Learned estimates of DFT results for possibly hypothetical materials (not simulated directly)

InₓGa₁₋ₓAs (x = 0.3125)/InₓGa₁₋ₓP (x = 0.875) (substrate: In₀.₂₅Al₀.₇₅As(001)) by ML-HSE06+SOC (remark: this method failed a lab check) -> valence-band offset (In₀.₃₁₂₅Ga₀.₆₈₇₅As minus In₀.₈₇₅Ga₀.₁₂₅P) 0.44 eV
MnLaF₇ (No. 14) by ML-HSE06 hybrid DFT -> optical dielectric constant 2.49
Na₂Hf(SO₄)₂·4H₂O (No. 14) by ML-r2SCAN meta-GGA (remark: without LO-TO splitting) -> ω_max(Γ) 3704 cm⁻¹
Ti8C5 (R-3m), Ti migration by the vacancy mechanism, path: the easiest by ML-r2SCAN on a learned potential's paths -> migration energy ΔEm 3.52 eV
ThNpV4N2 (Pc), (010) surface by an ML model of the study of adsorption in HSE06+D4 (starting from r2SCAN's structures) -> F adsorption energy (HSE06+D4) -2.86 eV
ScN (No. 225), Na_{N} center by ML-HSE06 hybrid DFT (remark: further charges may be stable) -> (0/+) level relative to the valence band maximum 0.71 eV
RhAl₃O₆ (No. 146) by ML-r2SCAN meta-GGA -> enthalpy of formation -2.67 eV atom⁻¹
Zn₂NF (No. 141) by ML-r2SCAN meta-GGA -> hole effective mass mp* 1.06 m0
(Al₂O₃)₀.₆₃₉(ZrO₂)₀.₂₆₂(TiO₂)₀.₀₉₈ glass by ML-r2SCAN with HSE06's shift (remark: a learned potential made the glass; this method failed a lab check) -> predicted Tauc gap 4.50 eV
amorphous B66Si34 oxide by ML-r2SCAN with HSE06's shift (remark: a learned potential made the glass; this method failed a lab check) -> predicted Tauc gap 8.12 eV
R3̄c IrF₃(101̄1)/P4₂/mnm Bi₂MgO₆(100) interface by ML-r2SCAN+rVV10 with HSE06 band edges -> valence-band offset (IrF₃ minus Bi₂MgO₆) 0.94 eV
Ce12InGa36Pd3Pt6Au3 (R3m), (10-14) surface by ML-BEEF-vdW, on RPBE's structures -> O adsorption energy (BEEF-vdW) -1.74 eV
Ti₁₃Li₅O₃₀ (No. 6) by ML-r2SCAN meta-GGA -> shear modulus μ 58 GPa
non-crystalline Co₇₄Ba₇P₁₉ by ML-r2SCAN meta-GGA (remark: a learned potential made the glass) -> E_form -0.13 eV atom⁻¹
BaSiO3 (P212121), Sb on Si's site, in the growth that favours it most by ML-r2SCAN with HSE06 band edges (remark: further charges may be stable) -> defect formation energy at mid-gap 1.60 eV
Ta₃MoC₄ (No. 221), V_{Ta}× center, Ta-rich by ML-r2SCAN meta-GGA -> formation energy 2.94 eV
HfLa₂O₅ (No. 14), lanthanum vacancy diffusion, ion charge: 3, path: the easiest by ML-r2SCAN on a learned potential's paths -> migration energy ΔEm 2.16 eV
I4̄ Ni₃P(110) on a P6₃/mmc Ti₂AlC(0001) substrate by ML-r2SCAN+rVV10 (remark: this method failed a lab check) -> work of separation 4.40 J/m²
amorphous ErSmO₃/GaN gate stack by ML-r2SCAN with hybrid band edges (remark: a learned potential made the glass; this method failed a lab check; 4f levels left out) -> conduction-band offset (ErSmO₃ minus GaN) 1.27 eV
Pm-3m KMgH3(110) on F-43m ZnTe(100) by ML-r2SCAN+rVV10 with HSE06 band edges -> valence-band offset (KMgH₃ minus ZnTe) -1.91 eV
TaRuGdO₆ (No. 102) by ML-r2SCAN meta-GGA -> hole effective mass mp* 5.2 m0
MnSb₂O₄ (No. 12) by ML-r2SCAN and r2SCAN+rVV10 -> static εr 14.8
Sr₂SbI (No. 166) by ML-r2SCAN+rVV10 -> me* 0.40 m0
BeZn₃Te₄ (No. 121), Zn_{Te} center, Δμ at the growth limit of lowest defect ΔHf by ML-r2SCAN with HSE06 band edges (remark: further charges may be stable) -> defect formation energy at mid-gap 2.98 eV
Tb₃Si₂Se₈I (No. 15), (101)-oriented surface, from the bulk band edges by ML-HSE06 hybrid DFT (remark: 4f levels left out) -> ionization potential (IP) 6.58 eV
PtLaGe₃ (No. 107), La and Pt on each other's sites, charge: 0 by ML-r2SCAN meta-GGA -> antisite pair formation energy (nearby sites) 4.76 eV
TaGe₂/Ga₂AsSb(001) metal-semiconductor junction by ML-r2SCAN meta-GGA -> interfacial energy σ 1.14 J/m²
Sn₂BeMgSb₄ (No. 156) by ML-r2SCAN+rVV10 -> predicted E_gap 0.00 eV
Co₁₇Ga₃₂ (No. 115), V_{Co}× center, Co-rich by ML-r2SCAN meta-GGA -> formation energy 0.05 eV
(MgO)₀.₆₄₉(B₂O₃)₀.₃₁₁(Ta₂O₅)₀.₀₄₁ glass by ML-r2SCAN with HSE06's shift (remark: a learned potential made the glass; this method failed a lab check) -> predicted Tauc gap 5.86 eV
Al₆NaKGe₂Sb₄ (No. 31) by ML-r2SCAN meta-GGA -> isotope-pure κph at T = 300 K, averaged over directions (BTE, r2SCAN) 2.27 W m⁻¹ K⁻¹
SiC (No. 186), Al_{Si} center by an ML model of the study of a defect (r2SCAN, against HSE06's band edges) (remark: further charges may be stable) -> mid-gap defect formation energy in the most favourable chemical-potential limit 0.67 eV